- BaSr4Pd [#2], (01-1) surface: ML-r²SCAN surface energy γ 0.4 J/m^2
- Sr3La2Ga12CuAu [#12]: ML-r²SCAN shear modulus μ 38 GPa
- amorphous As11Te11Se55S23: ML-r²SCAN+D3 (remark: a learned potential made the glass) formation energy E_f 0.1 eV atom⁻¹
- TaV2W2 [#166]: ML-r²SCAN bare plasma frequency ωpl 5.4 eV
- GdScO3 [Imma], (110) surface: ML-r²SCAN E_vac − E_VBM 5.8 eV
- PrAlO3(11-20) [R-3c] on top of InP(111)B [F-43m], lattice match 2: ML-r²SCAN+rVV10 with HSE06 band edges (remark: 4f levels left out) Ev(PrAlO3) - Ev(InP) -2.7 eV
- ZrO2-terminated BaZrO3(001) covered by Pb(111): ML-r²SCAN+rVV10 with HSE06 band edges ΦBn 1.7 eV
- junction between β-(AlxGa1−x)2O3 (x = 0.375) and β-(AlxIn1−x)2O3 (x = 0.75), coherently strained to (001)-oriented β-Al0.75In0.25GaO3: an ML model of a dielectric-dependent hybrid+SOC (remark: this method failed a lab check) Ec(β-Al1.5In0.5O3) - Ec(β-Al0.75Ga1.25O3) 0.2 eV
- Mg2NiS [#63]: ML-r²SCAN estimated band gap Eg 0.0 eV
- glassy tin-antimony-selenium (13 at.% Sn, 15 at.% Sb and 72 at.% Se): ML-r²SCAN+rVV10 (remark: a learned potential made the glass) mass density ρm 4.9 g/cm³
- AgNi2FeF8 [#65]: ML-HSE06 high-frequency dielectric constant ε∞ 2.8
- CoFe7Au8 [#2]: ML-r²SCAN shear modulus μ 38 GPa